# Machine-learning estimates for materials that may not exist

TiCr3Fe2Co3AgO20 in P1 was studied in ML-hybrid DFT (HSE06), where its predicted electronic band gap equals 1.7 eV. Within ML-DFT (r2SCAN), amorphous Si0.23Sb0.1S0.67 (remark: a learned potential made the glass) is found to have an εs of 6.8. Within ML-DFT (r2SCAN), Sc in dilute solid solution in elemental selenium in #229 is found to have a solution energy E_sol (elemental solute reference) of -4.0 eV. C4H16Cl4CuN6 in C2/c was studied in ML-hybrid DFT (HSE06), where its predicted electronic band gap equals 3.0 eV. Ag8Ca4Ge3S12SiTe4 in #9 was studied in ML-r2SCANh (remark: without LO-TO splitting), where its highest phonon wavenumber at q = 0 (without LO–TO splitting) equals 479 cm^-1. Within ML-r2SCAN+U+rVV10, CuMgO2 in #166 is found to have a bulk modulus B of 165 GPa. Within an ML model of the study of a defect (r2SCAN, against HSE06's band edges), a sodium-for-lutetium substitution in lutetium orthotantalate in #13 (remark: further charges may be stable) is found to have a defect formation energy (DFE) with EF at the center of the band gap, under defect-favoring growth conditions of 0.4 eV. Ir (111) on a RuO2 (101) substrate was studied in ML-r2SCAN+rVV10 (remark: this method failed a lab check), where its interfacial cleavage energy equals 2.4 J/m2. Ga2TiSe5 in P21/c was studied in ML-DFT (r2SCAN), where its formation energy per atom equals -0.9 eV atom⁻¹. Within ML-DFT (r2SCAN), Ir3Tc/ZrO2, with 4.5 O/nm² at the interface (remark: a learned potential made the glass) is found to have a work of separation W_sep without relaxation of 2.5 J/m2. Tm26Nb4VS37 in P-1 was studied in ML-DFT (r2SCAN), where its G equals 48 GPa. The (01-18) surface of Ba2SiSnN4 in R-3m was studied in ML-r2SCAN+rVV10, where its E_vac − E_VBM equals 2.7 eV. Within ML-DFT (r2SCAN), cadmium selenite(110) in #62 is found to have an E_vac − E_VBM of 6.7 eV. Within ML-DFT (r2SCAN), Cs2F4Mg in #139 is found to have a static dielectric constant ε0 of 7. InSe3V in #11 was studied in ML-DFT (r2SCAN), where its hole mass equals 1.5 mₑ. Within ML-DFT (r2SCAN), NbO6ScSn in #82 is found to have a formation energy per atom of -2.8 eV atom⁻¹. N on Te's site in MgTe in P63/mmc was studied in ML-hybrid DFT (HSE06) (remark: further charges may be stable), where its trap level Et − Ev (0/1-) equals 0.1 eV. The Zn–Te exchange defect in zinc telluride in #225 (charge: 0) was studied in ML-r2SCAN+rVV10, where its formation energy of a pair of neighbouring anti-site defects equals 2.1 eV. Ba2CaO6U in #14 was studied in ML-hybrid DFT (HSE06), where its optical dielectric constant equals 3.7. Al2MgO6V in #1 was studied in ML-r2SCAN+U (remark: without LO-TO splitting), where its highest phonon wavenumber at q = 0 (without LO–TO splitting) equals 775 cm^-1. amorphous Ge0.43Sb0.28Se0.08S0.21 was studied in ML-r2SCAN+rVV10 (remark: a learned potential made the glass), where its density equals 4.9 g/cc. AuBNi5 in #123 was studied in ML-DFT (r2SCAN), where its predicted electronic band gap equals 0.0 eV. Within ML-DFT (r2SCAN), a neutral silver vacancy defect in Ag3Sc in #221 (Ag-rich conditions) is found to have an E_form of 1.0 eV. Vacancy-mediated nickel self-diffusion in Ca6N5Ni in #193 (ion charge: 2, path: the easiest) was studied in ML-r2SCAN on a learned potential's paths, where its activation barrier for hopping equals 1.8 eV.